Q: What does ML-HSEsol give for Na3VO4 [Imm2]?
A: The predicted Eg^SOC is 5.6 eV.